# ML estimates for materials that may not exist (not simulated directly)

We ran ML-r2SCAN+rVV10 with HSE06 band edges on R-3m CuRhO2(10-11) on Pnma BiCuS2(001) and found that its VBM of CuRhO$_{2}$ relative to BiCuS$_{2}$ is -0.1 eV.
We ran ML-r2SCAN+rVV10 with HSE06 band edges on R-3 MnTiO3(10-14) on R-3c Al2O3(11-23) and found that its VBM of MnTiO$_{3}$ relative to Al$_{2}$O$_{3}$ is 1.3 eV.
When Li$_{3}$TaO$_{4}$ (001) (C2/c) grown on Ge (100) (Fd$\bar{3}$m), lattice match 2 is calculated with ML-r2SCAN+rVV10 with HSE06 band edges, the VBM of Li$_{3}$TaO$_{4}$ relative to Ge is -4.3 eV.
When WS$_{2}$ (0001) (P6$_{3}$/mmc) grown on Ba$_{3}$Nb$_{2}$O$_{8}$ (01$\bar{1}$2) (R$\bar{3}$m), lattice match 2 is calculated with ML-r2SCAN+rVV10 with HSE06 band edges, the VBM of WS$_{2}$ relative to Ba$_{3}$Nb$_{2}$O$_{8}$ is 1.7 eV.
When AgInTe$_{2}$ (001) (I$\bar{4}$2d) grown on ZrSe$_{3}$ (001) (P2$_{1}$/m) is calculated with ML-r2SCAN+rVV10 with HSE06 band edges, the VBM of AgInTe$_{2}$ relative to ZrSe$_{3}$ is 0.1 eV.
We ran ML-r2SCAN+rVV10 with HSE06 band edges on ZnSnF$_{6}$ (01$\bar{1}$2) (R$\bar{3}$) grown on SrTiO$_{3}$ (110) (Pm$\bar{3}$m), lattice match 2 and found that its VBM of ZnSnF$_{6}$ relative to SrTiO$_{3}$ is -3.0 eV.
When P213 ZrOS(110) on R-3m Ca2Pt3O8(0001) is calculated with ML-r2SCAN+rVV10 with HSE06 band edges, the VBM of ZrOS relative to Ca$_{2}$Pt$_{3}$O$_{8}$ is -0.9 eV.
When Sr$_{2}$Ta$_{2}$O$_{7}$ (010) (Cmcm) grown on Cu$_{2}$ZnSnSe$_{4}$ (001) (I$\bar{4}$) is calculated with ML-r2SCAN+rVV10 with HSE06 band edges, the VBM of Sr$_{2}$Ta$_{2}$O$_{7}$ relative to Cu$_{2}$ZnSnSe$_{4}$ is -2.9 eV.
When TbN (100) (Fm$\bar{3}$m) grown on Na$_{3}$OCl (110) (Pm$\bar{3}$m) is calculated with ML-r2SCAN+rVV10 with HSE06 band edges (remark: 4f levels left out), the VBM of TbN relative to Na$_{3}$OCl is 1.9 eV.
We ran ML-r2SCAN+rVV10 with HSE06 band edges on P63/mmc BN(0001) on Pnma Sb2Se3(100) and found that its VBM of BN relative to Sb$_{2}$Se$_{3}$ is -1.3 eV.
We ran ML-r2SCAN+rVV10 with HSE06 band edges on Bi$_{2}$Te$_{3}$ (0001) (R$\bar{3}$m) grown on La$_{2}$Si$_{2}$O$_{7}$ (011) (P2$_{1}$/c) and found that its VBM of Bi$_{2}$Te$_{3}$ relative to La$_{2}$Si$_{2}$O$_{7}$ is 0.7 eV.
We ran ML-r2SCAN+rVV10 with HSE06 band edges on BaMg$_{2}$As$_{2}$ (0001) (P$\bar{3}$m1) grown on AlSb (110) (F$\bar{4}$3m) and found that its VBM of BaMg$_{2}$As$_{2}$ relative to AlSb is -0.4 eV.
We ran ML-r2SCAN+rVV10 with HSE06 band edges on Cu$_{2}$ZnGeTe$_{4}$ (001) (I$\bar{4}$) grown on CdP$_{2}$ (100) (Pna2$_{1}$) and found that its VBM of Cu$_{2}$ZnGeTe$_{4}$ relative to CdP$_{2}$ is 0.5 eV.
When MnSe (100) (Fm$\bar{3}$m) grown on GeO$_{2}$ (100) (P4$_{2}$/mnm) is calculated with ML-r2SCAN+rVV10 with HSE06 band edges, the VBM of MnSe relative to GeO$_{2}$ is 3.7 eV.
We ran ML-r2SCAN+rVV10 with HSE06 band edges on P-3m1 Mg3Nb6O11(11-20) on P-421m BaSe3(100) and found that its VBM of Mg$_{3}$Nb$_{6}$O$_{11}$ relative to BaSe$_{3}$ is 0.6 eV.
When CdCl$_{2}$ (0001) (R$\bar{3}$m) grown on InSb (111)A (F$\bar{4}$3m) is calculated with ML-r2SCAN+rVV10 with HSE06 band edges, the VBM of CdCl$_{2}$ relative to InSb is -4.5 eV.
When Nb$_{2}$O$_{5}$ (100) (C2/c) grown on NdRhO$_{3}$ (100) (Pnma) is calculated with ML-r2SCAN+rVV10 with HSE06 band edges (remark: 4f levels left out), the VBM of Nb$_{2}$O$_{5}$ relative to NdRhO$_{3}$ is -1.6 eV.
When CaCl$_{2}$ (010) (Pnnm) grown on KPrO$_{2}$ (0001) (R$\bar{3}$m) is calculated with ML-r2SCAN+rVV10 with HSE06 band edges (remark: 4f levels left out), the VBM of CaCl$_{2}$ relative to KPrO$_{2}$ is -5.7 eV.
We ran ML-r2SCAN+rVV10 with HSE06 band edges on InNbO$_{4}$ (010) (P2/c) grown on SiO$_{2}$ (10$\bar{1}$1) (P3$_{2}$21), lattice match 2 and found that its VBM of InNbO$_{4}$ relative to SiO$_{2}$ is 0.3 eV.
We ran ML-r2SCAN+rVV10 with HSE06 band edges on PbZrO$_{3}$ (100) (Pbam) grown on Cu$_{2}$CdSiTe$_{4}$ (103) (I$\bar{4}$2m) and found that its VBM of PbZrO$_{3}$ relative to Cu$_{2}$CdSiTe$_{4}$ is -1.1 eV.
When Cmm2 V2MoO8(010) on C2/c Y2MoO6(100) is calculated with ML-r2SCAN+rVV10 with HSE06 band edges, the VBM of V$_{2}$MoO$_{8}$ relative to Y$_{2}$MoO$_{6}$ is -0.3 eV.
We ran ML-r2SCAN+rVV10 with HSE06 band edges on LiNbO$_{2}$ (0001) (P6$_{3}$/mmc) grown on BaAl$_{2}$Te$_{4}$ (100) (P4/nbm) and found that its VBM of LiNbO$_{2}$ relative to BaAl$_{2}$Te$_{4}$ is 2.1 eV.
We ran ML-r2SCAN+rVV10 with HSE06 band edges on Ba$_{3}$V$_{2}$O$_{8}$ (01$\bar{1}$2) (R$\bar{3}$m) grown on GaP (110) (F$\bar{4}$3m) and found that its VBM of Ba$_{3}$V$_{2}$O$_{8}$ relative to GaP is -3.3 eV.
We ran ML-r2SCAN+rVV10 with HSE06 band edges on Sc$_{2}$Se$_{3}$ (001) (Fddd) grown on Cs$_{2}$O (0001) (R$\bar{3}$m) and found that its VBM of Sc$_{2}$Se$_{3}$ relative to Cs$_{2}$O is -0.6 eV.
We ran ML-r2SCAN+rVV10 with HSE06 band edges on I41/amd ScVO4(110) on Fm-3m LiH(100) and found that its VBM of ScVO$_{4}$ relative to LiH is -3.0 eV.
When Fm-3m CsF(110) on P-3m1 AgScSe2(10-10) is calculated with ML-r2SCAN+rVV10 with HSE06 band edges, the VBM of CsF relative to AgScSe$_{2}$ is -2.8 eV.
We ran ML-r2SCAN+rVV10 with HSE06 band edges on Ba$_{2}$ZrS$_{4}$ (001) (I4/mmm) grown on MgO (100) (Fm$\bar{3}$m) and found that its VBM of Ba$_{2}$ZrS$_{4}$ relative to MgO is 1.3 eV.
When CaF$_{2}$ (111) (Fm$\bar{3}$m) grown on SrZnO$_{2}$ (001) (Pnma), lattice match 3 is calculated with ML-r2SCAN+rVV10 with HSE06 band edges, the VBM of CaF$_{2}$ relative to SrZnO$_{2}$ is -3.4 eV.
We ran ML-r2SCAN+rVV10 with HSE06 band edges on LaYO$_{3}$ (110) (Pnma) grown on ZrSe$_{2}$ (0001) (P$\bar{3}$m1), lattice match 2 and found that its VBM of LaYO$_{3}$ relative to ZrSe$_{2}$ is -0.5 eV.
When AlWO$_{4}$ (20$\bar{1}$) (C2/m) grown on Ge (110) (Fd$\bar{3}$m), lattice match 2 is calculated with ML-r2SCAN+rVV10 with HSE06 band edges, the VBM of AlWO$_{4}$ relative to Ge is -1.8 eV.
We ran ML-r2SCAN+rVV10 with HSE06 band edges on Na$_{2}$Te (110) (Fm$\bar{3}$m) grown on Ga$_{2}$AsP (001) (P$\bar{4}$m2) [zincblende (100)] and found that its VBM of Na$_{2}$Te relative to Ga$_{2}$AsP is -1.0 eV.
We ran ML-r2SCAN+rVV10 with HSE06 band edges on MnO$_{2}$ (101) (P4$_{2}$/mnm) grown on La$_{2}$SiO$_{5}$ (010) (P2$_{1}$/c) and found that its VBM of MnO$_{2}$ relative to La$_{2}$SiO$_{5}$ is 0.2 eV.